ML estimates (not first-principles results):

With ML-r2SCAN, we obtain for Mg2Ta5W6 (R-3m) a density of 14.9 g/cm³.